Machine-learning estimates, not calculations

Calculations on body-centered cubic Ta(110) deposited on chalcopyrite CuInTe2(110) with ML-predicted r²SCAN+rVV10 (remark: this method failed a lab check: work of separation) yield a work of separation W_sep of 2.33 J/m².
Calculations on bct In(110) deposited on orthorhombic InGaN2(010) [wurtzite (10-10)] with ML-predicted r²SCAN+rVV10 (remark: this method failed a lab check: work of separation) yield a work of separation W_sep of 1.6 J/m².
Calculations on L12 ThRh3(100) deposited on L12 Ni3Si(111) with ML-predicted r²SCAN+rVV10 yield a work of separation W_sep of 4.34 J/m².
Calculations on Fm-3m LaMg3(110) on Cmcm TiSi2(021) with ML-predicted r²SCAN+rVV10 yield a work of separation W_sep of 2.37 J/m².